Surrogate-model predictions

compound	method	remark	work of separation W_sep [J/m2]
Cmcm NbB(001) on C2/m TaAs2(10-1)	surrogate r²SCAN+rVV10	-	2.68
YNbO4 (22-1)/SrMg2As2 (0001)	surrogate r²SCAN+rVV10	-	0.97
Ir (100)/NbB2 (10-11)	surrogate r²SCAN+rVV10	-	4.74
WTe2 (001)/Ca4Sb2O (001)	surrogate r²SCAN+rVV10	this method failed a lab check: work of separation	0.39
bcc W (111)/Ag4SiO4 (101)	surrogate r²SCAN+rVV10	this method failed a lab check: work of separation	3.58
AcH2 (110)/TaGe2 (0001)	surrogate r²SCAN+rVV10	-	1.85
R-3 La4Ti3O12(10-14) on Pc Ag2ZnSiO4(010)	surrogate r²SCAN+rVV10	-	1.28
Zr (0001)/Ti3AlC (110)	surrogate r²SCAN+rVV10	-	4.18
P63/mmc Cd(10-11) on P-6m2 MoC(10-10)	surrogate r²SCAN+rVV10	-	2.05
CoPt (101)/CaTi2O4 (010)	surrogate r²SCAN+rVV10	-	2.3
LaScO3 (100)/BiFeO3 (11-20)	surrogate r²SCAN+rVV10	-	2.85
hexagonal NbN (10-10)/BeSe (110)	surrogate r²SCAN+rVV10	this method failed a lab check: work of separation	0.37
Fm-3m CaO(100) on P-4m2 AlInP2(100) [zincblende (110)]	surrogate r²SCAN+rVV10	-	0.84
LaMg3 (100)/BeSe (100)	surrogate r²SCAN+rVV10	this method failed a lab check: work of separation	1.39
CrB (010)/LuMg (100)	surrogate r²SCAN+rVV10	-	3.37
Zr2Se (100)/PtSi (101)	surrogate r²SCAN+rVV10	-	2.21
β-W (110)/HfTe3 (001)	surrogate r²SCAN+rVV10	-	2.07
MoP (10-10)/TeO3 (01-12)	surrogate r²SCAN+rVV10	this method failed a lab check: work of separation	2.12
Pm-3n W(100) on I4/m Ti5Te4(100)	surrogate r²SCAN+rVV10	-	1.87
Ag3Sn (021)/KLaS2 (10-14)	surrogate r²SCAN+rVV10	this method failed a lab check: work of separation	0.64
AgAlSe2 (110)/RbTmO2 (0001)	surrogate r²SCAN+rVV10	-	0.24
P4mm BaTiO3(110) on P-4m2 Si3Ge(112) [diamond structure (110)]	surrogate r²SCAN+rVV10	-	1.97
P63/mmc AuSn(10-11) on P4/mcc TaTe4(100)	surrogate r²SCAN+rVV10	-	0.73
PrH2 (110)/La2Zr2O7 (110)	surrogate r²SCAN+rVV10	this method failed a lab check: work of separation	1.09
Ru5Si3 (110)/IrO2 (100)	surrogate r²SCAN+rVV10	-	3.22
Pm-3m TmIn3(100) on F-43m SiC(100)	surrogate r²SCAN+rVV10	this method failed a lab check: work of separation	3.73
P63/mmc Sr(10-10) on P4/mbm YB4(100)	surrogate r²SCAN+rVV10	-	2.28
LaCu2 (0001)/trigonal Pr2O3 (0001)	surrogate r²SCAN+rVV10	this method failed a lab check: work of separation	1.24
VTc (100)/PdGe (011)	surrogate r²SCAN+rVV10	-	3.4
Ir (100)/YGe (001)	surrogate r²SCAN+rVV10	-	4.05
CdF2 (110)/Na3Sb (10-10)	surrogate r²SCAN+rVV10	-	1.25
Pnma SrHfO3(001) on Pm-3m CsCl(110)	surrogate r²SCAN+rVV10	-	0.83